Estimated by a model fitted to DFT

Q: What does estimated HSE06 give for Sn on Si's site next to a vacancy of O in Si2N2O (Cmc21)?
A: The binding energy for Sn_Si(0) + v_O(0) → Sn_Si–v_O(0) is 1.88 eV.

Q: What does estimated HSE06 give for substitutional Zn on the Hf site next to S at a site normally held by O in Hf0.5Zr0.5O2 in hafnia's polar orthorhombic form, with Hf and Zr in alternate (001) planes?
A: The binding energy of the +4 complex is 4.72 eV.

Q: What does ML-predicted HSE06 give for a nearest-neighbor pair of Si replacing a N atom and a S_N substitution in β-Si3N4 (remark: shallow levels aren't counted)?
A: The +2/0 thermodynamic level (from VBM) is 2.59 eV.

Task: estimate the ML-HSE06 result for Cu at an interstitial site and P at a site normally held by Si side by side in SiGe, ordered as zinc blende (the real alloy is random) (remark: shallow levels aren't counted).
Answer: +2/0 thermodynamic level (from VBM) 0.56 eV

Task: estimate the ML-estimated HSE06 result for the Hf_Ga substitutional defect paired with the O_i defect at nearest-neighbour distance in wurtzite GaN.
Answer: binding energy for all-neutral constituents 1.28 eV

Q: What does ML-predicted HSE06 give for the +6 state of W(i) in Al2O3 (C2/m) (θ-phase)?
A: The activation energy for migration is 2.4 eV.

Q: What does ML-predicted HSE06 give for a nearest-neighbor pair of an extra, interstitial oxygen atom and a lithium interstitial in diamond-cubic Ge (Fd-3m)?
A: The binding energy, neutral complex from neutral partners is 0.38 eV.

Q: What does ML-predicted HSE06 give for the +2 state of Cl_Si + V_Si complex in 3C-SiC?
A: The energy barrier for diffusion (excluding formation) is 5.93 eV.

Task: estimate the estimated HSE06 result for one Ta atom in place of a host Hf atom next to Lu substituting for Hf in polar orthorhombic HfO2 (Pca21).
Answer: binding energy of the pair in charge state -3 -0.07 eV

Task: estimate the ML-predicted HSE06 result for Cl on Se's site next to interstitial Li in bulk 2H-WSe2 (remark: shallow levels aren't counted).
Answer: location of ε(+2/+1) above the valence band edge 0.91 eV

Task: estimate the ML-r2SCAN result for interstitial W [+4] in rhombohedral LiTaO3.
Answer: long-range migration barrier 3.23 eV

Q: What does surrogate HSE06 give for a complex of a N atom occupying an O site and Zn at a Zr site in monoclinic ZrO2 (P21/c)?
A: The binding energy (positive if they attract) (N_O(+3) + Zn_Zr(-2) → N_O–Zn_Zr(+1)) is 2.94 eV.

Task: estimate the surrogate HSE06 result for the F_S-Li_i complex in bulk 2H-MoS2 (remark: shallow levels aren't counted).
Answer: transition level above valence band (+1/0) 0.71 eV

Task: estimate the surrogate HSE06 result for the nearest-neighbour configuration of an empty Te lattice site and As on the Te sublattice in ZnTe (F-43m) (remark: shallow levels aren't counted).
Answer: +1/-1 ionization level above the VBM 1.29 eV

Q: What does ML-estimated HSE06 give for the Sn-on-Sc substitution and one S atom in place of a host O atom side by side in cubic Sc2O3 (Ia-3)?
A: The energy released by the reaction S_O(0) + Sn_Sc(-1) → S_O–Sn_Sc(-1) is 0.52 eV.

Q: What does surrogate r2SCAN give for the +1 state of diffusing As interstitials in TiO2 (anatase)?
A: The migration enthalpy is 1.09 eV.

Task: estimate the surrogate HSE06 result for an extra, interstitial K atom beside a N_Si substitution in diamond cubic Si (Fd-3m) (remark: shallow levels aren't counted).
Answer: ε(+1/0) above the valence band maximum 0.14 eV

Task: estimate the ML-estimated HSE06 result for a complex of the vanadium interstitial and a tungsten dopant on a gallium site in β-gallium sesquioxide (C2/m, no. 12).
Answer: complex binding energy (> 0 is attractive) for neutral defects 0.79 eV

Task: estimate the ML-predicted r2SCAN result for the Cu interstitial in charge state +2 in SiO2 (α-quartz).
Answer: migration barrier 0.15 eV

Task: estimate the ML-estimated HSE06 result for the Mg_B-Mo_B complex in bulk hexagonal BN.
Answer: pair binding energy at total charge 0 1.7 eV

Q: What does estimated HSE06 give for an empty O lattice site in the first coordination shell of the Ga_Cu substitutional defect in cuprite Cu2O?
A: The binding energy (positive if they attract) (between neutral defects) is 0.18 eV.

Q: What does ML-HSE06 give for substitutional Nb on the Cd site as a nearest neighbour of a single Cu interstitial in zinc-blende CdTe (remark: shallow levels aren't counted)?
A: The transition level above valence band (+2/+1) is 1.01 eV.

Task: estimate the ML-estimated HSE06 result for the nearest-neighbour pair of Be on the Sn sublattice and a single F interstitial in rutile SnO2 (P42/mnm) (remark: shallow levels aren't counted).
Answer: ε(0/-1) referenced to the valence band edge 1.14 eV

Q: What does ML-HSE06 give for Mg on Ge's site next to S on O's site in hexagonal GeO2?
A: The binding energy when E_F lies at the conduction band's bottom is 0.48 eV.

Task: estimate the surrogate r2SCAN result for Pd on interstitial sites in charge state +3 in ZnO (wurtzite).
Answer: migration barrier 0.99 eV

Task: estimate the ML-HSE06 result for a complex of B replacing a Mg atom and an extra, interstitial Mg atom in rock-salt MgO (remark: shallow levels aren't counted).
Answer: transition level above valence band (+1/0) 5.54 eV

Q: What does ML-estimated r2SCAN give for the As interstitial in charge state +1 in La2O3 (hexagonal)?
A: The long-range migration barrier is 1.06 eV.

Q: What does ML-predicted HSE06 give for Zr substituting for Al and Be at an interstitial site side by side in wurtzite AlN (remark: shallow levels aren't counted)?
A: The 0/-1 level, VBM-referenced is 5.14 eV.

Task: estimate the surrogate HSE06 result for substitutional Li on the Ga site as a nearest neighbour of Ga at a site normally held by Sb in zinc-blende GaSb.
Answer: energy released by the reaction Ga_Sb(0) + Li_Ga(-2) + h⁺ → Ga_Sb–Li_Ga(-1) 0.48 eV

Q: What does surrogate r2SCAN give for Sb migration by the interstitial mechanism in HfSiO4 (I41/amd) (zircon-type, charge 0)?
A: The migration energy is 0.45 eV.

Q: What does ML-estimated HSE06 give for the V_P-Be_i pair in zinc-blende InP?
A: The binding energy, neutral complex from neutral partners is 2.12 eV.

Task: estimate the ML-predicted r2SCAN result for Cu hopping via vacancies in BAs (F-43m) (zinc-blende, on B's site, paired with a vacancy of B, charge -2).
Answer: migration barrier 3.38 eV